Estimates for ideal, clean interfaces

According to estimated r²SCAN+rVV10, Cu2GeTe3(010) on an In(110) substrate has a separation work of 0.7 J m-2.
According to estimated r²SCAN+rVV10, Mg(0001) on a HfC(100) substrate has a separation work of 1.6 J m-2.
At the estimated r²SCAN+rVV10 level, ZrRu(111) on a GdTaO4(010) substrate (remark: this method failed a lab check: work of separation) shows a separation work of 1.8 J m-2.
According to estimated r²SCAN+rVV10, Fe4N(110) on a Cu2HgGeS4(001) substrate (remark: this method failed a lab check: work of separation) has a separation work of 2 J m-2.
According to estimated r²SCAN+rVV10, W2B(211) on an α-W(100) substrate has a separation work of 6 J m-2.
According to estimated r²SCAN+rVV10, Fm-3m HfN(100) on I4/mmm Ca4As2O(001) (remark: this method failed a lab check: work of separation) has a separation work of 0.9 J m-2.
At the estimated r²SCAN+rVV10 level, P63/mmc Ta2AlC(0001) on I4/mmm WSi2(110) shows a separation work of 5.2 J m-2.
At the estimated r²SCAN+rVV10 level, TiSi2(010) (Cmcm) on a tetragonal YSi2(001) substrate shows a separation work of 2.7 J m-2.
According to estimated r²SCAN+rVV10, LaZn(110) on a Tb2O2Te(103) substrate (remark: this method failed a lab check: work of separation) has a separation work of 1.4 J m-2.
At the estimated r²SCAN+rVV10 level, TiAl-terminated antiperovskite-type Ti3AlN(001) covered by NiAl(110) (remark: this method has passed no lab check, and failed one on pairs that react) shows an ideal work of separation (W_sep) of 3 J m-2.
At the estimated r²SCAN+rVV10 level, YPt3(100) on an InSb(100) substrate (remark: this method failed a lab check: work of separation) shows a separation work of 2.6 J m-2.
According to estimated r²SCAN+rVV10, hexagonal BN(0001) on a BaS(100) substrate has a separation work of 0.4 J m-2.
According to estimated r²SCAN+rVV10, Pm-3m CoGa(110) on Pnnm CrB4(100) has a separation work of 3.8 J m-2.
According to estimated r²SCAN+rVV10, Mo3Si(100) on a HoS(100) substrate has a separation work of 2.1 J m-2.
At the estimated r²SCAN+rVV10 level, R-3m KHoS2(10-14) on P-4m2 CdZnTe2(112) [zincblende (110)] shows a separation work of 0.4 J m-2.
At the estimated r²SCAN+rVV10 level, HgIn(10-14) on a V3B2(100) substrate shows a separation work of 2.7 J m-2.